Predictions of a model fitted to DFT (not calculations).

When C21H30NaF6Sb in R3, #146 is calculated with ML-DFT-HSE06, the estimated electronic band gap is 5.27 eV.